Estimates for ideal, clean interfaces

## hafnium digermanide (021) (Cmcm)/yttrium diboride (10-10) (P6/mmm) interface
ML-r2SCAN+rVV10 results
interfacial work of separation: 3.4 J m-2

## molybdenum diboride (10-14) (R-3m)/cesium hexafluorogermanate (111) (Fm-3m) interface
ML-r2SCAN+rVV10 results
remark: this method failed a lab check: work of separation
interfacial work of separation: 0.5 J m-2